Estimated by a model fitted to DFT

the cubic TbNiSb(110)/tetragonal AcOBr(001) interface was studied in ML-predicted r²SCAN+rVV10, where its work of interfacial separation equals 0.54 J m-2.

the orthorhombic Bi2TeO6(110)/grossite CaAl4O7(100) interface was studied in ML-predicted r²SCAN+rVV10, where its work of interfacial separation equals 2.4 J m-2.

Within ML-predicted r²SCAN+rVV10, P42/mnm CrO2(100) on F-43m AlSb(111)B (remark: this method failed a lab check: work of separation) is found to have a work of interfacial separation of 1.26 J m-2.

Pnma CoB(210) on P63/mmc TlInS2(10-12) was studied in ML-predicted r²SCAN+rVV10 (remark: this method failed a lab check: work of separation), where its work of interfacial separation equals 1.5 J m-2.